Surrogate-model predictions for possibly hypothetical materials (not calculations):

Compound; Method; n-type Schottky barrier [eV]
Tl(0001) on HfO2(101) (tetragonal zirconia structure); ML-r²SCAN+rVV10 with HSE06 band edges; 1.71